PbVO3 (lead vanadium oxide) (space group P4mm, No. 99) by ML-r2SCAN+U => estimated band gap 1.74 eV
amorphous Zr82Y18 oxynitride with 23% N by ML-r2SCAN with HSE06's shift (remark: a learned potential made the glass; this method failed a lab check) => estimated optical band gap Eg from the Tauc plot 3.55 eV